crystal & method & remark & result \\
\hline
GeO_x-inserted amorphous SiO$_{2}$/HfO$_{2}$ & ML-r2SCAN & a learned potential made the glass; this method failed a lab check; the HfO2 is largely crystalline & V$_{th}$ shift -0.060 V \\
P6/mmm ScB2(10-11) on Fm-3m Li3Sb(110), fit 3 & ML-r2SCAN+rVV10 with HSE06 band edges & this method failed a lab check & n-type barrier height 0.36 eV \\